Note: every value here is a machine-learned estimate of the named method's result; none was calculated or measured. Some random noise has been added.

The estimated r2SCAN work of adhesion (energy per area to part the interface into relaxed surfaces, leaving the impurity where the energy is lower) for titanium nitride (001) deposited over N at 12.4 atoms per nm² on vanadium monoboride (111) (remark: not checked against measurements) is about 0.6 J/m2.
The entry for the (P_Ge–Mnᵢ) defect complex in zincblende Si₀.₅Ge₀.₅ (an ordered alloy) records the estimated HSE06 pair binding energy (> 0 is attractive) for neutral pair from neutral constituents as 0.65 eV.
For the segregation energy (minimum dopant energy over interface sites minus its energy within the semiconductor) for B substituting for Ge at the yttrium/germanium(100) interface (remark: an idealized interface), the estimated r2SCAN value is about -0.4 eV.
The entry for Mn at an interstitial site held at the dopant-decorated vacancy B4V in Si (elemental silicon) records the estimated HSE06 sequential binding energy (energy with which the preformed neutral cluster holds one further neutral interstitial) as 2.2 eV.
